Surrogate-model predictions for known or invented materials (not simulated directly):

Within ML-r2SCAN, triclinic Y4CoGe8 in P-1 is found to have a predicted bandgap of 0.00 eV.
monoclinic Ba2Ag3Sn4Pd in Cm was studied in ML-PBEsol, where its predicted bandgap equals 0.00 eV.